Compound; Space group; Theory; Stiffness coefficient c44 [GPa]
CaTi4Cr2Ge14; Pm-3m; ML-r2SCAN; 65